Estimates from a network trained on simulations for real and hypothetical materials.

With ML-r²SCAN, we obtain for a-Zn19Sn12.7Ga5.9Mg4.6O57.8 (remark: a learned potential made the glass) a static relative permittivity of 13.6. With ML-r²SCAN, we obtain for a-Ge0.49Ti0.33Al0.1Nb0.08O1.99 (remark: a learned potential made the glass) a static relative permittivity of 11.0. Calculations on a-Al0.84Te0.16O1.58 with ML-r²SCAN (remark: a learned potential made the glass) yield a static relative permittivity of 9.9. With ML-r²SCAN, we obtain for amorphous Sn76N24 at 2.386 g/cm³ (remark: a learned potential made the glass) a static relative permittivity of 23.4. Calculations on amorphous Si62Al38 oxide with ML-r²SCAN (remark: a learned potential made the glass) yield a static relative permittivity of 4.97. With ML-r²SCAN, we obtain for amorphous Ge41Zr38Te21 (remark: a learned potential made the glass) a static relative permittivity of 21.0. With ML-r²SCAN, we obtain for a-La0.53H0.47 (2.042 g/cm3) (remark: a learned potential made the glass) a static relative permittivity of 16.3. Calculations on a-Ge0.54Se0.27As0.12In0.07 with ML-r²SCAN (remark: a learned potential made the glass) yield a static relative permittivity of 23.5. Calculations on a-W0.63Ca0.26Si0.11O2.37 with ML-r²SCAN (remark: a learned potential made the glass) yield a static relative permittivity of 9.3. With ML-r²SCAN, we obtain for a-Sn0.77Al0.12Zn0.11O1.83 (remark: a learned potential made the glass) a static relative permittivity of 14.1. Calculations on a-Te0.56S0.23Si0.14Ge0.07 with ML-r²SCAN (remark: a learned potential made the glass) yield a static relative permittivity of 16.4. Calculations on amorphous Ge19Nb5Se76 with ML-r²SCAN (remark: a learned potential made the glass) yield a static relative permittivity of 8.5. Calculations on amorphous La69Al31 oxide with ML-r²SCAN (remark: a learned potential made the glass) yield a static relative permittivity of 21.1. Calculations on amorphous B60Si40 oxynitride with 11% N with ML-r²SCAN (remark: a learned potential made the glass) yield a static relative permittivity of 3.80. With ML-r²SCAN, we obtain for amorphous boron-nitrogen-hydrogen (47 at.% B, 16 at.% N and 37 at.% H, 2.651 g/cm3) (remark: a learned potential made the glass) a static relative permittivity of 9.5. Calculations on a-Sb0.49Te0.27Sn0.24 with ML-r²SCAN (remark: a learned potential made the glass) yield a static relative permittivity of 41.8.